Estimated by a model fitted to DFT

Task: estimate the ML-estimated r2SCAN+rVV10 result for Cu (111) covered by LaNi₂ (100).
Answer: work of separation (WoS) 2.91 J/m²

Q: What does ML-estimated r2SCAN+rVV10 give for BeS (110) covered by Ti₂GaN (101̄1) (remark: this method failed a lab check: work of separation)?
A: The work of separation (WoS) is 1.05 J/m².

Q: What does ML-estimated r2SCAN+rVV10 give for Zn₂SnO₄ (001) [spinel (100)] covered by SrGa₄ (103) (remark: this method failed a lab check: work of separation)?
A: The work of separation (WoS) is 1.52 J/m².

Task: estimate the ML-estimated r2SCAN+rVV10 result for Os(0001) on ZrC(110) (rock salt structure) (remark: this method has passed no lab check, and failed one on pairs that react).
Answer: interfacial cleavage energy 4.8 J/m²

Q: What does ML-estimated r2SCAN+rVV10 give for IrGe (101) covered by Bi (011̄2)?
A: The work of separation (WoS) is 1.72 J/m².

Task: estimate the ML-estimated r2SCAN+rVV10 result for Sr₂Ru₃O₁₀ (100) covered by As (0001).
Answer: work of separation (WoS) 0.36 J/m²

Task: estimate the ML-estimated r2SCAN+rVV10 result for NbTe₄ (111) covered by HfMo₂ (111).
Answer: work of separation (WoS) 3.17 J/m²

Task: estimate the ML-estimated r2SCAN+rVV10 result for Ru₂B₃ (101̄0) covered by PdSi (101).
Answer: work of separation (WoS) 3.12 J/m²

Q: What does ML-estimated r2SCAN+rVV10 give for KPrS₂ (0001) covered by TiN (100) (remark: this method failed a lab check: work of separation)?
A: The work of separation (WoS) is 0.26 J/m².

Q: What does ML-estimated r2SCAN+rVV10 give for MgPd (110) covered by Nb₃Se₄ (101̄0)?
A: The work of separation (WoS) is 1.25 J/m².

Q: What does ML-estimated r2SCAN+rVV10 give for Pm-3m HfRu(100) on Pa-3 CuS2(110)?
A: The work of separation (WoS) is 5.12 J/m².

Q: What does ML-estimated r2SCAN+rVV10 give for Pt₂Si (100) covered by ThP (100)?
A: The work of separation (WoS) is 2.25 J/m².

Q: What does ML-estimated r2SCAN+rVV10 give for Ba₂OTe (001) covered by tetragonal MoO₂ (001) (remark: this method failed a lab check: work of separation)?
A: The work of separation (WoS) is 1.23 J/m².

Q: What does ML-estimated r2SCAN+rVV10 give for NiSi₂ (110) covered by NbB₂ (101̄1)?
A: The work of separation (WoS) is 2.49 J/m².

Q: What does ML-estimated r2SCAN+rVV10 give for Ag₃AsS₄ (010) covered by NaErS₂ (0001)?
A: The work of separation (WoS) is 0.4 J/m².

Task: estimate the ML-estimated r2SCAN+rVV10 result for AgInS₂ (101) covered by TiSb₂ (101) (remark: this method failed a lab check: work of separation).
Answer: work of separation (WoS) 1.05 J/m²

Task: estimate the ML-estimated r2SCAN+rVV10 result for Mo₃Si (100) covered by Nb₃Se₄ (101̄0).
Answer: work of separation (WoS) 2.28 J/m²

Task: estimate the ML-estimated r2SCAN+rVV10 result for Cu₂GeSe₃ (010) covered by Rb₂Se (110).
Answer: work of separation (WoS) 0.64 J/m²

Task: estimate the ML-estimated r2SCAN+rVV10 result for Pd (100) covered by ZrTe₂ (0001).
Answer: work of separation (WoS) 1.64 J/m²

Q: What does ML-estimated r2SCAN+rVV10 give for GdScO₃ (110) covered by SrTl (111) (remark: this method failed a lab check: work of separation)?
A: The work of separation (WoS) is 1.34 J/m².

Task: estimate the ML-estimated r2SCAN+rVV10 result for BaH₂ (001) covered by AlN (101̄0).
Answer: work of separation (WoS) 1.28 J/m²

Task: estimate the ML-estimated r2SCAN+rVV10 result for Sr₂GeSe₄ (100) covered by KLaS₂ (0001).
Answer: work of separation (WoS) 0.72 J/m²

Task: estimate the ML-estimated r2SCAN+rVV10 result for Nb₃Pt (100) covered by TmAu (100).
Answer: work of separation (WoS) 3.71 J/m²

Task: estimate the ML-estimated r2SCAN+rVV10 result for MoSe₂ (0001) covered by ZnTe (111)A.
Answer: work of separation (WoS) 0.26 J/m²